According to ML-r2SCAN, Ba2Mg5Si8O22F2 (space group C2/m) has a Debye characteristic temperature from the first moment of the phonon spectrum of 920 K.